Rough figures, taken from calculations and perturbed at random

When migration of the Be interstitial in hafnium oxide (P2₁/c, #14) (monoclinic, 2+ charge state) is calculated with approximate hybrid DFT (HSE06), the Em along [0 0 1] is 0.59 eV.
We ran approximate DFT (r2SCAN) on migration of the H interstitial in indium oxide (Ia-3, #206) (bixbyite, 1+ charge state) and found that its Em (3D) is 0.78 eV.
When vacancy-mediated Mo diffusion on the Ni sublattice in nickel is calculated with approximate DFT (r2SCAN), the Em (3D) is 1.19 eV.
We ran approximate DFT (r2SCAN) on vacancy-mediated N diffusion on the C sublattice in silicon carbide (P6₃mc, #186) (4H, 2+ charge state, unpaired electrons: 1) and found that its migration barrier in the (0 0 1) plane is 4.38 eV.
We ran approximate DFT (r2SCAN) on vacancy-mediated Ta diffusion on the Ag sublattice in silver (remark: The lowest form has the vacancy as far from the guest as the definition allows, so they may repel, and be kept together only by the definition) and found that its Em (3D) is 1.16 eV.
We ran approximate hybrid DFT (HSE06) on migration of the Au interstitial in titanium dioxide (P4₂/mnm, #136) (rutile, 1+ charge state) and found that its Em along [0 0 1] is 0.66 eV.
When Cr migration by the interstitial mechanism in GaN (P63mc) (wurtzite, charge +3, unpaired electrons: 3) is calculated with approximate hybrid DFT (HSE06), the migration barrier in the (0 0 1) plane is 1.98 eV.
When Al migration by the interstitial mechanism in ZrO2 (P21/c) (monoclinic, charge +3) is calculated with approximate DFT (r2SCAN), the migration barrier in the (1 0 0) plane is 2.19 eV.
When As migration by the interstitial mechanism in CaF2 (Fm-3m) (fluorite-type, charge -1) is calculated with approximate hybrid DFT (HSE06), the migration barrier in the (1 1 1) plane is 0.14 eV.
We ran approximate DFT (r2SCAN) on migration of the Li interstitial in aluminum arsenide (1+ charge state) and found that its Em (3D) is 0.22 eV.
We ran approximate hybrid DFT (HSE06) on migration of the N interstitial in magnesium oxide (1- charge state) and found that its Em (3D) is 1.41 eV.
We ran approximate hybrid DFT (HSE06) on Fe migration by the interstitial mechanism in SnO2 (P42/mnm) (rutile, charge +2, unpaired electrons: 4) (remark: In r2SCAN, at the highest saddle, a mostly filled level lies 0.29 eV above the host's conduction edge, so with that method's gap the defect may not hold this charge there) and found that its Em along [0 0 1] is 0.47 eV.
When migration of the La interstitial in alumina (R-3c, #167) (corundum, 3+ charge state) is calculated with approximate DFT (r2SCAN) (remark: r2SCAN's barrier changed by -0.49 eV from the smaller supercell to the larger, so it may not be converged in the cell's size; In r2SCAN a form with the displaced host atom further from the guest, or the host further rearranged, lies up to 0.6 eV below the lowest compact form), the Em (3D) is 4.58 eV.
When migration of the Hf interstitial in zinc selenide (4+ charge state) is calculated with approximate DFT (r2SCAN) (remark: In r2SCAN a form with the displaced host atom further from the guest, or the host further rearranged, lies up to 0.1 eV below the lowest compact form), the Em (3D) is 0.91 eV.
We ran approximate hybrid DFT (HSE06) on Li migration by the interstitial mechanism in Y3Al5O12 (Ia-3d) (garnet, charge +1) and found that its Em (3D) is 0.05 eV.
We ran approximate DFT (r2SCAN) on migration of the N interstitial in zinc sulfide (F-43m, #216) (zinc-blende, 1- charge state) and found that its Em (3D) is 1.42 eV.